compound, symmetry, system, functional, remark, result
MgBa2P2, Cmc2_1, -, ML-DD-r2SCANH with spin-orbit coupling, -, estimated electronic band gap 1.76 eV
monolayer WSe2 on 1T-TaSe2, -, -, ML-r2SCAN+rVV10 with HSE06 band edges, this method failed a lab check, electron barrier height 1.43 eV
Rh5Sc2Sb, Pbam, -, ML-r2SCAN meta-GGA, -, shear modulus μ 83 GPa
Y4GaNSb, Cmcm, -, ML-r2SCAN meta-GGA, -, estimated electronic band gap 0.00 eV
Pb2OClF (010) (Cmme)/HfO2 (110) (Fm-3m) heterostructure, -, -, ML-r2SCAN+rVV10 with HSE06 band edges, -, band offset VBM(Pb2OClF) − VBM(HfO2) -0.42 eV
amorphous HfSiO4–crystalline NbZrN2 interface, -, -, ML-r2SCAN meta-GGA, a learned potential made the glass, unrelaxed interfacial separation energy per unit area 1.03 J/m²
Th2Ca2N3, R-3m, -, ML-r2SCAN meta-GGA, -, formation energy -1.42 eV per atom
Bi2TeWO9, P-1, Bi-on-W antisite defect, ML-r2SCAN with HSE06 band edges, further charges may be stable, (+1/0) CTL above the VBM 0.70 eV
Ta3SrF9, P-1, -, ML-DD-r2SCANH with spin-orbit coupling, -, estimated electronic band gap 3.51 eV
ZnAl2TeS3, P1, at 300 K, ML-r2SCAN+rVV10, -, phonon thermal conductivity of the isotopically pure crystal 9.7 W/m-K
NpU3Na4N8, R-3m, -, ML-r2SCAN meta-GGA, -, electron band mass 8.6 m_e
GaSrSbO, P6_3mc, (10-10) face, ML-r2SCAN meta-GGA, -, ionization potential 4.13 eV
MgAl2Te4, I-42m, "neutral Te vacancy, Te-rich", ML-r2SCAN+rVV10, -, E_form 2.83 eV
AlIrGe, P4mm, -, ML-HSE06 hybrid DFT, -, estimated electronic band gap 0.00 eV
"interface of Ba0.5Sr0.5TiO3 with La0.5Bi0.5GaO3, (001) orientation, at the in-plane lattice constant of LaAl0.5Y0.5O3", -, -, an ML model of a dielectric-dependent hybrid+SOC, this method failed a lab check, band offset CBM(La0.5Bi0.5GaO3) − CBM(Ba0.5Sr0.5TiO3) 1.17 eV
Sc6BiSe3S2, Fdd2, -, ML-HSE06 hybrid DFT, -, estimated electronic band gap 0.00 eV
Bi5Sc6Y9Te30, R-3m, "Te vacancy hopping, ion charge: -2, path: the easiest", ML-r2SCAN+rVV10 on a learned potential's paths, -, diffusion energy barrier 1.52 eV
bismuth(III) selenite, P2_1/c, substitutional Cl impurity at the O site, ML-r2SCAN with HSE06 band edges, further charges may be stable, (+1/0) CTL above the VBM 2.41 eV
"non-crystalline Ta–Pb–Se–S (8 at.% Ta, 8 at.% Pb, 73 at.% Se and 11 at.% S)", -, -, ML-r2SCAN+rVV10, a learned potential made the glass, density ρ 4.87 g/cm3
Pnma SrGd2O4(100) on Fm-3m NaI(100), -, -, ML-r2SCAN+rVV10 with HSE06 band edges, 4f levels left out, band offset VBM(SrGd2O4) − VBM(NaI) -0.03 eV
TiW (111) (Fd-3m) [bcc (111)] on Mg4Nb2O9 (0001) (P-3c1), -, -, ML-r2SCAN+rVV10 with HSE06 band edges, this method failed a lab check, electron barrier height 0.65 eV
Zn2SrNa2KCl9, P-3, -, ML-r2SCAN meta-GGA, -, electron band mass 0.49 m_e
amorphous Si68P19B8Y5 oxide, -, -, ML-r2SCAN with HSE06's shift, a learned potential made the glass; this method failed a lab check, estimated Tauc gap 7.23 eV
Hf2ON2, C2, "Hf vacancy hopping, ion charge: 2, path: the easiest", ML-r2SCAN on a learned potential's paths, -, diffusion energy barrier 2.62 eV